Estimates from a network trained on simulations for real and hypothetical materials (not first-principles results).

ML-r2SCAN with HSE06 band edges gives Li_{Cd} in Cu2CdSnSe2S2 (space group C2, No. 5) (remark: further charges may be stable) a trap level Et − Ev (0/-1) of 0.03 eV.